Machine-learning estimates, not calculations

anatase TiO2 (I41/amd), first-neighbour pair formed by P on the O sublattice and a single Mn atom replacing Ti; surrogate HSE06; E_B (neutral) 1.21 eV
4H-SiC, complex of Ti occupying one Si site and C at an interstitial site at nearest-neighbour separation; ML-HSE06 (remark: shallow levels aren't counted); thermodynamic +2/+1 level above the valence band 0.94 eV
zinc-blende GaAs, O_As-Y_Ga complex; ML-HSE06 (remark: shallow levels aren't counted); transition level above valence band (+1/-1) 0.89 eV
zircon (ZrSiO4), C_O-Cu_Zr complex; ML-HSE06 (remark: shallow levels aren't counted); ε(-1/-2) above the valence band maximum 4.3 eV
silicon, La on Si's site next to interstitial N; ML-estimated HSE06 (remark: shallow levels aren't counted); transition level for +2/+1 relative to the VBM 0.23 eV
hexagonal La2O3, C_La-Ti_La complex; estimated HSE06 (remark: shallow levels aren't counted); transition level below conduction band (-2/-3) 1.3 eV
polar orthorhombic HfO2, interstitial lithium beside substitutional manganese on the hafnium sublattice; ML-predicted HSE06 (remark: shallow levels aren't counted); transition level above valence band (+1/0) 1.83 eV
wurtzite AlN, manganese replacing an aluminum atom next to a Si_Al substitution; ML-predicted HSE06 (remark: shallow levels aren't counted); +2/+1 level relative to the VBM 0.78 eV
Y2O3 (Ia-3), Si in interstitial configuration carrying total charge -2, bixbyite; ML-HSE06; migration enthalpy 1.73 eV
m-ZrO2, gallium substituting for zirconium paired with an oxygen atom at an interstitial site; surrogate HSE06 (remark: shallow levels aren't counted); ε(+2/+1) referenced to the valence band edge 0.54 eV
β-Si3N4 (P63/m), one O atom in place of a host N atom as a nearest neighbour of a single Na atom replacing Si; ML-HSE06; stabilization energy of the pair in Na_Si(-1) + O_N(+1) → Na_Si–O_N(0) 2.43 eV
Hf0.5Zr0.5O2 in hafnia's polar orthorhombic form, with Hf and Zr in alternate (001) planes, first-neighbour pair formed by substitutional As on the O site and an extra O atom between lattice sites; ML-HSE06 (remark: shallow levels aren't counted); (-1/-3) level measured from the valence band maximum 3.18 eV
zinc-blende GaP (F-43m), complex of the V_P defect and S on the P sublattice at nearest-neighbour separation; ML-estimated HSE06; charge-neutral pair binding energy 1.83 eV
cubic BN, Li_B substitutional defect directly beside the Na interstitial; surrogate HSE06 (remark: shallow levels aren't counted); +1/0 ionization level above the VBM 0.34 eV
orthorhombic Si2N2O, selenium atom occupying an oxygen site beside silver replacing a silicon atom; ML-estimated HSE06; binding energy of the +2 complex 3.64 eV
bulk 2H-MoS2, substitutional Ba on the Mo site next to one Mg atom in place of a host Mo atom; ML-predicted HSE06; binding energy of the pair in charge state -2 1.33 eV
In0.5Ga0.5As, with In and Ga in alternate (001) planes (the real alloy is mostly random), nearest-neighbor pair of a H_i interstitial and cadmium substituting for gallium; ML-predicted HSE06; neutral binding energy 1.23 eV
rutile GeO2, O-site S with an adjacent O vacancy with charge 0; ML-estimated r2SCAN; migration enthalpy 3.71 eV
bixbyite In2O3 (Ia-3), lanthanum in place of one indium atom paired with rhenium on the indium site; ML-predicted HSE06; binding energy (positive if they attract) (between neutral defects) 0.24 eV
α-quartz SiO2, Mg substituting for Si next to a Si interstitial; ML-HSE06; binding energy for Mg_Si(-2) + Si_i(+2) → Mg_Si–Si_i(0) 4.65 eV
BAs (F-43m), Br interstitial carrying total charge +1, zinc-blende; ML-estimated r2SCAN; migration barrier 1.82 eV
β-Ga2O3, Ba_Ga-Sb_Ga complex; ML-estimated HSE06; energy released by the reaction Ba_Ga(-1) + Sb_Ga(+2) → Ba_Ga–Sb_Ga(+1) 0.87 eV
zinc-blende InP, Li occupying one In site next to Be substituting for In; ML-HSE06 (remark: shallow levels aren't counted); energy of the -2/-3 transition above the valence band top 0.86 eV
germanium, nearest-neighbor pair of a H_i interstitial and Be in place of one Ge atom; ML-estimated HSE06; binding energy (positive if they attract) (between neutral defects) 1.79 eV
2H-WSe2 (P63/mmc), complex of Ge in place of one W atom and Sr substituting for W; estimated HSE06; binding energy (Fermi level at the conduction band's bottom) -1.26 eV
zinc-blende SiGe (F-43m), nearest-neighbor pair of a hydrogen atom at an interstitial site and bismuth in place of one silicon atom, an ordered alloy; ML-predicted HSE06; defect-pair binding energy for Bi_Si(+1) + H_i(-1) → Bi_Si–H_i(0) 0.71 eV
alpha-Al2O3 (R-3c), complex of one K atom in an interstitial position and Ti substituting for Al at nearest-neighbour separation; ML-HSE06 (remark: shallow levels aren't counted); transition level above valence band (0/-2) 7.91 eV
wurtzite GaN (P63mc), Y replacing a Ga atom beside F on the N site; surrogate HSE06 (remark: shallow levels aren't counted); E(+2/0) − E_VBM 2.54 eV
diamond (C), nearest-neighbor pair of a Ni_i interstitial and a Cu interstitial; estimated HSE06 (remark: shallow levels aren't counted); thermodynamic charge transition level (+1/0) from the valence band 2.61 eV
fluorite CeO2, substitutional germanium on the cerium sublattice next to iodine on the oxygen site; ML-HSE06 (remark: shallow levels aren't counted); +3/+1 ionization level above the VBM 0.81 eV